a-HfO2–crystalline IrNi interface; ML-r²SCAN (remark: a learned potential made the glass; this method failed a lab check); effective work function 4.89 eV
BaAgZn (No. 198), (110) face; ML-r²SCAN; adsorption energy of N by r2SCAN -0.33 eV
Cs3BiF8 (No. 186); ML-r²SCAN; hole mass 11.7 m_e
YIn on diamond(001); ML-r2SCAN with HSE06 band edges (remark: this method failed a lab check); electron barrier 4.45 eV
CsGaTe2 (No. 122); an ML model of an optimally tuned hybrid with spin-orbit coupling; estimated band gap 2.57 eV
Gd4Mo4S11 (Pm); ML-r²SCAN (remark: without LO-TO splitting); highest zone-center phonon 415 cm⁻¹
ZrTi5Ga3 (No. 193), migration of the Ti interstitial, path: the easiest; ML-r2SCAN on a learned potential's paths; migration barrier 0.24 eV
LiSn2Te3 (No. 166), (10-14) face; ML-r²SCAN; surface energy 0.23 J/m²
Co2Rh (No. 62); ML-r²SCAN; bulk modulus 219 GPa
Cs2Cr2Sn3C6O25 (No. 19); ML-r²SCAN; electron effective mass 26.6 electron masses
Gd16Ti3B9C16 (P2/m), B migration by the vacancy mechanism, path: the easiest; ML-r2SCAN on a learned potential's paths; migration barrier 2.50 eV
LaPt2Au4 (No. 139), (001) face; ML-r²SCAN; work function 4.89 eV